# Surrogate-model predictions for possibly hypothetical materials (not first-principles results)

Compound & Symmetry & System & Theory & Close anti-site pair energy [eV] \\
\hline
CaRhZn$_{4}$ & #51 & pair of Zn_Rh and Rh_Zn antisite defects, charge: 0 & ML-r2SCAN & 0.70 \\
BaCl2F8 & I-4 & Ba and Cl on each other's sites, charge: 0 & ML-r2SCAN & 2.14 \\
LaW6Sn6 & Amm2 & W and Sn on each other's sites, charge: 0 & ML-r2SCAN & 2.56 \\
Ga$_{4}$P$_{4}$SZn & #160 & pair of Ga_Zn and Zn_Ga antisite defects, charge: 0 & ML-r2SCAN & 0.35 \\